These calculated values have been blurred a little, so none is exact

Compound  Space group  System  Method  Binding energy (positive if they attract) (Fermi level at the conduction band's bottom) [eV]
monoclinic HfO2  P21/c  F on O's site next to Sr on Hf's site  approximate HSE06  0.73